Within ML-HSE06 + SOC, the interface of Ge0.4375Si0.5625 with Ge0.84375Si0.15625 on a (001) Si0.6875Ge0.3125 substrate (remark: this method failed a lab check) is found to have an electron barrier from the first layer into the second of 0.17 eV.
rock-salt lithium iodide (100) grown on rhombohedral RbLaO2(10-14) was studied in ML-r2SCAN+rVV10 with HSE06 band edges, where its valence offset (film less substrate) equals -0.10 eV.